Machine-learning estimates, not calculations

ML-HSE06 run on HfO2 in Pca21, F on O's site next to Si on O's site finished: binding energy Eb (isolated defects minus complex) for neutral pair from neutral constituents = 2.78 eV